Surrogate-model predictions

[estimated HSE06] diamond-cubic Ge (Fd-3m), S on Ge's site next to interstitial O: pairing energy (S_Ge⁰ + O_i⁰ ⇌ (S_Ge-O_i)⁰, positive means attraction) = 0.62 eV
[ML-HSE06] wurtzite GaN (P63mc), As on Ga's site next to a vacancy of N: pairing energy (As_Ga⁰ + V_N⁻¹ ⇌ (As_Ga-V_N)⁻¹, positive means attraction) = 2.14 eV
[surrogate HSE06] 4H-carborundum (P6₃mc), vacancy-mediated manganese diffusion on the carbon sublattice, -1 charge state: migration barrier = 4.45 eV
[estimated r²SCAN] zinc-blende cadmium telluride (F-43m, cubic), diffusion of the C_Te-V_Te complex, net charge 0: migration barrier = 1.66 eV
[ML-estimated HSE06] HfO2 (hafnium oxide) (Pca21, orthorhombic), rhenium–yttrium defect pair (Re_Hf–Y_Hf) (remark: shallow levels aren't counted): (-3/-4) charge transition level above the VBM = 5.36 eV
[ML-predicted HSE06] wurtzite zinc oxide (P63mc, hexagonal), lanthanum–manganese defect pair (La_Zn–Mn_i) (remark: shallow levels aren't counted): (+2/+1) charge transition level above the VBM = 1.56 eV
[surrogate HSE06] θ-Al2O3 (C2/m), Ge on Al's site next to Se on O's site: pairing energy (EF at midgap, positive means attraction) = 0.39 eV
[estimated HSE06] monoclinic zirconia (P21/c, monoclinic), fluorine–chlorine defect pair (F_O–Cl_i) (remark: shallow levels aren't counted): (0/-1) charge transition level above the VBM = 5.16 eV
[estimated HSE06] anatase (titanium dioxide), titanium–zirconium defect pair (Ti_O–Zr_Ti): pairing energy (Ti_O⁰ + Zr_Ti⁰ ⇌ (Ti_O-Zr_Ti)⁰, positive means attraction) = -0.02 eV
[estimated HSE06] c-silicon, selenium–lithium defect pair (Se_Si–Li_i): pairing energy (neutral defects, positive means attraction) = 0.54 eV
[ML-estimated r²SCAN] rutile tin dioxide (P42/mnm, tetragonal), Hf_i diffusion, doubly positive: migration barrier = 1.88 eV
[estimated HSE06] zinc-blende indium phosphide (F-43m, cubic), hafnium–hydrogen defect pair (Hf_In–H_i): pairing energy (neutral defects, positive means attraction) = 0.83 eV
[ML-HSE06] beta-silicon nitride, vacancy–oxygen defect pair (V_N–O_i) (remark: shallow levels aren't counted): (+2/+1) charge transition level above the VBM = 0.18 eV
[ML-HSE06] monoclinic gallium oxide, cobalt interstitial next to the vanadium interstitial (remark: shallow levels aren't counted): (+4/+3) charge transition level above the VBM = 2.08 eV
[ML-estimated r²SCAN] fluorite-type nickel disilicide (Fm-3m, cubic), diffusion of the Sb_Ni-V_Ni complex: migration barrier = 3.35 eV
[ML-estimated HSE06] cubic diamond (carbon), sulfur–oxygen defect pair (S_C–O_i): pairing energy (EF at the CBM, positive means attraction) = 2.86 eV
[estimated HSE06] CuAu-I ordered InGaAs2 (P-4m2), P on In's site next to S on As's site, an ordered alloy: pairing energy (neutral defects, positive means attraction) = 0.68 eV
[ML-predicted HSE06] α-quartz silica, fluorine–sodium defect pair (F_i–Na_i): pairing energy (F_i⁰ + Na_i⁺¹ ⇌ (F_i-Na_i)⁺¹, positive means attraction) = 0.25 eV
[ML-HSE06] HfZrO4 (HZO) (Pc, monoclinic), vacancy–nitrogen defect pair (V_Zr–N_i), an ordered alloy: pairing energy (EF at the CBM, positive means attraction) = -0.08 eV
[estimated HSE06] zinc-blende gallium arsenide (F-43m, cubic), silicon–tungsten defect pair (Si_Ga–W_Ga) (remark: shallow levels aren't counted): (+2/+1) charge transition level above the VBM = 0.75 eV
[ML-HSE06] zinc-blende SiGe, boron–bismuth defect pair (B_Si–Bi_Si), an ordered alloy: pairing energy (B_Si⁻¹ + Bi_Si⁺¹ ⇌ (B_Si-Bi_Si)⁰, positive means attraction) = 0.42 eV
[ML-estimated HSE06] ZrSiO4 (zirconium silicate) (I41/amd, tetragonal), bromine–tungsten defect pair (Br_O–W_Zr): pairing energy (Br_O⁺¹ + W_Zr⁺² ⇌ (Br_O-W_Zr)⁺³, positive means attraction) = -0.43 eV
[estimated HSE06] InGaZnO4 (IGZO) (P2/m, monoclinic), rhenium–beryllium defect pair (Re_Zn–Be_i), an ordered alloy (remark: shallow levels aren't counted): (+3/+2) charge transition level below the CBM = 0.26 eV
[ML-predicted HSE06] 2H-tungsten diselenide, chlorine–copper defect pair (Cl_i–Cu_i) (remark: shallow levels aren't counted): (+2/+1) charge transition level above the VBM = 0.64 eV
[surrogate HSE06] cubic boron arsenide (F-43m, cubic), silicon–oxygen defect pair (Si_As–O_i): pairing energy (neutral defects, positive means attraction) = 0.4 eV
[estimated HSE06] h-boron nitride (P63/mmc, hexagonal), sodium–tin defect pair (Na_B–Sn_B): pairing energy (Na_B⁻² + Sn_B⁰ ⇌ (Na_B-Sn_B)⁻², positive means attraction) = 1 eV
[estimated HSE06] bixbyite indium oxide (Ia-3, cubic), aluminum–iron defect pair (Al_In–Fe_In): pairing energy (Fermi level at the host's own trapped hole's level, positive means attraction) = -0.02 eV
[ML-predicted HSE06] C-type scandium oxide, copper–lithium defect pair (Cu_i–Li_i) (remark: shallow levels aren't counted): (+2/0) charge transition level above the VBM = 4.64 eV
[ML-predicted r²SCAN] α-quartz germanium dioxide (P3121, trigonal), C_i diffusion, net charge 0: migration barrier = 2.34 eV
[surrogate HSE06] 2H-aluminum nitride, vacancy–beryllium defect pair (V_N–Be_i) (remark: shallow levels aren't counted): (+3/+2) charge transition level below the CBM = 3.3 eV